Properties predicted by machine learning for known or invented materials (not simulated directly):

Within ML-DFT (r2SCAN), Cs3W2N5 (P-3m1, #164) is found to have an electron effective mass of 0.89 electron masses.
C10H12Br8N2S (P21/c) was studied in ML-r2SCAN+rVV10, where its hole mass equals 5.5 m_e.
a-(La2O3)0.591(Al2O3)0.227(SiO2)0.182 was studied in an ML model of a learned potential, where its density equals 5.21 g/cm³.
a PdZn/4H-SiC(000-1) Schottky junction was studied in ML-DFT (r2SCAN), where its interface energy equals 1.69 J/m².
Within ML-r2SCAN+rVV10, CaLaY2HgTe6 (P2/m) is found to have a formation energy of -1.49 eV per atom.
amorphous Al70Hf22Si8 oxynitride with 23% N was studied in ML-r2SCAN with HSE06's shift (remark: a learned potential made the glass; this method failed a lab check), where its estimated Tauc gap equals 4.63 eV.
Within ML-DFT (r2SCAN), amorphous SiO2/HfO2 with a mixed-oxide dipole layer (50% Ba, 50% Nd) (remark: a learned potential made the glass; this method failed a lab check; the HfO2 is largely crystalline) is found to have a threshold shift of -1.039 V.
a-As15Sb36Se49 was studied in ML-r2SCAN+rVV10 (remark: a learned potential made the glass), where its formation energy equals -0.10 eV/atom.
LiMn4CrF15 (R3, #146) was studied in ML-hybrid DFT (HSE06), where its estimated band gap equals 1.58 eV.
A substitutional Co impurity at the Ti site (Co_Ti) in TiSn7O16 (Immm, #71) was studied in ML-r2SCAN with HSE06 band edges (remark: further charges may be stable), where its transition level above valence band (+1/0) equals 0.68 eV.
KRbZn2Fe2F12 (P21, #4) (at 300 K) was studied in ML-r2SCAN+U, where its isotopically pure lattice thermal conductivity equals 1.10 W/(m K).
a Cr/BeTe(110) Schottky junction was studied in ML-DFT (r2SCAN), where its interface energy equals 2.01 J/m².